Estimates from a network trained on simulations for possibly hypothetical materials (not calculations):

- CuMnGaTe4 (P4122): ML-r2SCAN+rVV10 cohesive energy with spin-orbit coupling 3.05 eV/atom
- Sc2RhPd (P4/mmm): ML-r²SCAN absorption of a small sphere in water (400 to 700 nm) 25.8 μm²/μm³
- SiPb2Se3S (Pnma): ML-r2SCAN+rVV10 vibrational free energy (50 K) 26.6 meV/atom
- Ba2Pt4MgSb3 (P-4m2): ML-r²SCAN lowest plasma frequency 3.18 eV